Calculated results with some random noise added

According to approximate r2SCAN, W in interstitial configuration carrying total charge +2 in YF3 (Pnma) (orthorhombic, unpaired electrons: 2) has a long-range migration barrier (along [0 1 0]) of 1.39 eV.

At the approximate r2SCAN level, Ta in interstitial configuration [+2] in AlN (P63mc) (wurtzite, unpaired electrons: 1) shows a rate-limiting migration barrier (within the (0 0 1) plane) of 1.85 eV.

According to approximate r2SCAN, the +1 state of Li interstitial in 4H-SiC has a migration barrier (within the (0 0 1) plane) of 2.07 eV.

At the approximate r2SCAN level, Li_Mg + V_Mg complex in the -3 charge state in rock-salt MgO (remark: The guest and the vacancy have formal charges of one sign, so they may repel, and be kept together only by the definition) shows a migration barrier (in all three dimensions) of 1.61 eV.